Estimated by a model fitted to DFT

{"compound": "MoP (10-11) on a Ti5Al2C3 (0001) substrate", "method": "ML-estimated r2SCAN+rVV10", "interface separation energy [J/m2]": 4.54}
{"compound": "tetragonal MoO2 (101) on a ZrTe (10-11) substrate", "method": "ML-estimated r2SCAN+rVV10", "interface separation energy [J/m2]": 3.27}
{"compound": "MoP (10-11) on a hexagonal MoS2 (0001) substrate", "method": "ML-estimated r2SCAN+rVV10", "remark": "this method failed a lab check: work of separation", "interface separation energy [J/m2]": 0.98}
{"compound": "Hf5Ge3 (0001) on a Pd (110) substrate", "method": "ML-estimated r2SCAN+rVV10", "interface separation energy [J/m2]": 5.49}
{"compound": "NiSi2 (111) on a SiO2 (101) (I-42d) substrate", "method": "ML-estimated r2SCAN+rVV10", "remark": "this method failed a lab check: work of separation", "interface separation energy [J/m2]": 1.83}
{"compound": "I4/mcm CsN3(112) on P42/mnm TiO2(100)", "method": "ML-estimated r2SCAN+rVV10", "interface separation energy [J/m2]": 0.56}
{"compound": "AgMg (110) on top of olivine-structured BeAl2O4 (101)", "method": "ML-estimated r2SCAN+rVV10", "remark": "this method failed a lab check: a work of adhesion's change between two substrates", "work of interfacial separation per unit area [J/m2]": 1.39}
{"compound": "KCl (110) on a RbO (011) substrate", "method": "ML-estimated r2SCAN+rVV10", "interface separation energy [J/m2]": 0.27}
{"compound": "P4/mmm MnPt(110) on Fm-3m Rb2PtCl6(111)", "method": "ML-estimated r2SCAN+rVV10", "remark": "this method failed a lab check: work of separation", "interface separation energy [J/m2]": 0.97}
{"compound": "Ir (100) on a LaMg (110) substrate", "method": "ML-estimated r2SCAN+rVV10", "interface separation energy [J/m2]": 4.62}
{"compound": "Fe (111) on a CaSb2O6 (10-11) substrate", "method": "ML-estimated r2SCAN+rVV10", "remark": "this method failed a lab check: work of separation", "interface separation energy [J/m2]": 2.02}
{"compound": "V2AlC (0001) on a Nb5N6 (10-10) substrate", "method": "ML-estimated r2SCAN+rVV10", "interface separation energy [J/m2]": 4.35}
{"compound": "ZnSe2 (100) on a KCl (100) substrate", "method": "ML-estimated r2SCAN+rVV10", "interface separation energy [J/m2]": 0.27}
{"compound": "R-3m HgIn(11-20) on I4/mmm OsAl2(001)", "method": "ML-estimated r2SCAN+rVV10", "remark": "this method failed a lab check: work of separation", "interface separation energy [J/m2]": 1.64}
{"compound": "Fm-3m Co2MnGa(110) on Cmcm Pd3S(110)", "method": "ML-estimated r2SCAN+rVV10", "interface separation energy [J/m2]": 3.07}
{"compound": "P4/mmm Sr2Nb5O9(001) on Fm-3m GeTe(110)", "method": "ML-estimated r2SCAN+rVV10", "remark": "this method failed a lab check: work of separation", "interface separation energy [J/m2]": 1.07}
{"compound": "ScAl3 (111) on a SnSb2Te4 (0001) substrate", "method": "ML-estimated r2SCAN+rVV10", "remark": "this method failed a lab check: work of separation", "interface separation energy [J/m2]": 0.84}
{"compound": "CuPd(110) on Ti-ended Ti2AlC(0001) (211 MAX structure)", "method": "ML-estimated r2SCAN+rVV10", "remark": "this method has passed no lab check, and failed one on pairs that react", "work of interfacial separation per unit area [J/m2]": 4.83}
{"compound": "NaInS2 (10-11) on a Bi2O2Te (101) substrate", "method": "ML-estimated r2SCAN+rVV10", "interface separation energy [J/m2]": 0.64}
{"compound": "Cr3Si (111) on a BaS (100) substrate", "method": "ML-estimated r2SCAN+rVV10", "remark": "this method failed a lab check: work of separation", "interface separation energy [J/m2]": 1.37}
{"compound": "MgPd (111) on a ZrB12 (100) substrate", "method": "ML-estimated r2SCAN+rVV10", "interface separation energy [J/m2]": 2.81}
{"compound": "CsHgF3 (100) on a Ca3PN (100) substrate", "method": "ML-estimated r2SCAN+rVV10", "interface separation energy [J/m2]": 3.38}
{"compound": "hexagonal YSi2 (10-11) on a ZnSnF6 (01-12) substrate", "method": "ML-estimated r2SCAN+rVV10", "remark": "this method failed a lab check: work of separation", "interface separation energy [J/m2]": 0.63}
{"compound": "Ni2Si (100) on a Ca (100) substrate", "method": "ML-estimated r2SCAN+rVV10", "interface separation energy [J/m2]": 2.6}
{"compound": "SrSn2As2 (0001) on a TbMg (100) substrate", "method": "ML-estimated r2SCAN+rVV10", "interface separation energy [J/m2]": 1.87}
{"compound": "monoclinic MoO2 (10-1) on a Li2CeP2 (0001) substrate", "method": "ML-estimated r2SCAN+rVV10", "remark": "this method failed a lab check: work of separation", "interface separation energy [J/m2]": 0.89}
{"compound": "Fd-3m Fe3O4(100) on Pm-3m NiAl(110)", "method": "ML-estimated r2SCAN+rVV10", "interface separation energy [J/m2]": 1.81}
{"compound": "Pd3Te2 (021) on a Cu (111) substrate", "method": "ML-estimated r2SCAN+rVV10", "interface separation energy [J/m2]": 2.13}
{"compound": "I4/mcm CuAl2(110) on Fm-3m CaSe(100)", "method": "ML-estimated r2SCAN+rVV10", "remark": "this method failed a lab check: work of separation", "interface separation energy [J/m2]": 0.79}
{"compound": "P6/mmm LaCu2(10-10) on Pmmn TaNi3(010)", "method": "ML-estimated r2SCAN+rVV10", "interface separation energy [J/m2]": 3.74}
{"compound": "P63/mcm Sc5Si3(0001) on R-3m KNdTe2(0001)", "method": "ML-estimated r2SCAN+rVV10", "remark": "this method failed a lab check: work of separation", "interface separation energy [J/m2]": 0.72}
{"compound": "YbPd (111) on a Fe3Al (100) substrate", "method": "ML-estimated r2SCAN+rVV10", "interface separation energy [J/m2]": 2.88}